Surrogate-model predictions

compound, symmetry, case, functional, remark, result
HfO₂, Pca2₁, As substituting for O paired with Zr substituting for Hf, ML-HSE06, -, "pair binding energy (As_{O}⁺ + Zr_{Hf}⁰ → (As_{O}-Zr_{Hf})⁺, energy released on pairing) 0.1 eV"
InP, -, Fe substituting for In paired with Se substituting for P, ML-predicted HSE06, -, "pair binding energy (neutral pair from neutral constituents, energy released on pairing) 1.22 eV"
theta-Al₂O₃, C2/m, P substituting for O paired with a K interstitial defect, ML-HSE06, shallow levels aren't counted, charge-state transition level (+/2+) referenced to the VBM 2.03 eV
monoclinic ZrO2, P21/c, Ta on Zr's site next to W on Zr's site, ML-predicted HSE06, -, "pair binding energy (EF at the CBM, energy released on pairing) 0.15 eV"
alpha-quartz SiO₂, -, C substituting for O paired with Se substituting for O, surrogate HSE06, -, "pair binding energy (C_{O}²⁺ + Se_{O}⁰ → (C_{O}-Se_{O})²⁺, energy released on pairing) 2.16 eV"
CdTe, -, Nb substituting for Cd paired with a C interstitial defect, estimated HSE06, -, "pair binding energy (Nb_{Cd}⁰ + Cᵢ⁰ → (Nb_{Cd}-Cᵢ)⁰, energy released on pairing) 0.55 eV"
AlN, -, P substituting for Al paired with a Cl interstitial defect, ML-predicted HSE06, shallow levels aren't counted, charge-state transition level (2+/3+) under the CBM 3.92 eV
4H-SiC, P6₃mc, Cl substituting for C paired with Sc substituting for Si, estimated HSE06, shallow levels aren't counted, charge-state transition level (2-/-) referenced to the VBM 3.11 eV